A fitted model's guesses for known or invented materials:

With ML-r2SCAN+rVV10 with HSE06 band edges, we obtain for a Bi(0001) coating on molybdite-structured MoO3(100) an n-SBH of 0.43 eV. With ML-r2SCAN+rVV10 with HSE06 band edges, we obtain for a Pb(111) coating on andalusite-structured Al2SiO5(101) an n-SBH of 2.49 eV. Calculations on a Sb(0001) coating on Ca-terminated orthorhombic perovskite-structured CaZrO3(010) with ML-r2SCAN+rVV10 with HSE06 band edges yield an n-SBH of 3.28 eV. Calculations on Pd(111) on YOF(0001) (rhombohedral oxyfluoride structure) with ML-r2SCAN+rVV10 with HSE06 band edges yield an n-SBH of 3.85 eV. With ML-r2SCAN+rVV10 with HSE06 band edges, we obtain for a Sb(0001) coating on Sr-terminated orthorhombic perovskite-structured SrZrO3(101) an n-SBH of 3.15 eV. With ML-r2SCAN+rVV10 with HSE06 band edges, we obtain for a K(110) coating on spinel-structured ZnAl2O4(001) an n-SBH of 1.05 eV. Calculations on a Sr(111) coating on A-type sesquioxide-structured La2O3(0001) with ML-r2SCAN+rVV10 with HSE06 band edges yield an n-SBH of 0.77 eV. With ML-r2SCAN+rVV10 with HSE06 band edges, we obtain for a Pd(001) coating on rutile-structured MgF2(110) an n-SBH of 3.41 eV. Calculations on In(101) on LaScO3(001) (orthorhombic perovskite structure) with ML-r2SCAN+rVV10 with HSE06 band edges yield an n-SBH of 2.22 eV. With ML-r2SCAN+rVV10 with HSE06 band edges, we obtain for a TiAl(101) coating on C(111) (diamond type) an n-SBH of 3.94 eV. With ML-r2SCAN+rVV10 with HSE06 band edges, we obtain for a Hf(0001) coating on In2O3(110) (bixbyite type) an n-SBH of -0.54 eV. Calculations on a TiAl(101) coating on TiO2-terminated cubic perovskite-structured SrTiO3(001) with ML-r2SCAN+rVV10 with HSE06 band edges yield an n-SBH of 0.00 eV.